# Machine-learning estimates for known or invented materials (not simulated directly)

compound; symmetry; functional; maximum Drude plasma frequency [eV]
Sc-Mg-Pd compound ScMg5Pd2; Immm; ML-r2SCAN; 5.50
ZnNi2Sn4Ir4Rh; I422; ML-r2SCAN; 3.83
Ni5GeAs; P4/mmm; ML-r2SCAN; 3.89
Rh5Pt3; Cmmm; ML-r2SCAN; 7.81
hafnium manganese silicide HfMnSi2; Immm; ML-r2SCAN; 2.20
Ba2CuMgO2Se2; P3m1; ML-r2SCAN; 1.94
lanthanum magnesium zinc antimonide La2Mg4ZnSb3; Pm; ML-r2SCAN; 2.93
Zr5Ga3S; P63/mcm; ML-r2SCAN; 2.77
calcium strontium iridium oxide CaSrIrO4; I4mm; ML-r2SCAN; 3.26
Al-Zn-Cu-Sn compound Al2ZnCuSn; Amm2; ML-r2SCAN; 7.61
Ni-Cr-Zr-Nb compound Ni2CrZrNb6; R3; ML-r2SCAN+U; 2.79
dysprosium manganese boride DyMnB4; Pbam; ML-r2SCAN; 2.37
Nb6Al3Ga3CuNiP4; P-6m2; ML-r2SCAN; 2.77
Sc-Mg-Pt-Ga compound ScMgPt5Ga2; P4/mmm; ML-r2SCAN; 5.26
MgNi2BN; I4/mmm; ML-r2SCAN; 4.47
YSb6Sn; P4/mmm; ML-r2SCAN; 5.31
Ag-Zn-Ga compound Ag2Zn3Ga8; Cmmm; ML-r2SCAN; 7.30
yttrium palladium silicide YPd2Si3; P6/mmm; ML-r2SCAN; 4.92
Zn4In2Co4Ni4BIr2; P1; ML-r2SCAN; 3.50
Pd-Cu compound Pd5Cu; Amm2; ML-r2SCAN; 5.57
Fe14Ni3Ge2Mo2O2; C2/m; ML-r2SCAN; 2.78
ScCuGe2; Cmcm; ML-r2SCAN; 4.53
Sr6PdAu2; R-3; ML-r2SCAN; 2.24
Sb12As3P; Cm; ML-r2SCAN+rVV10; 2.35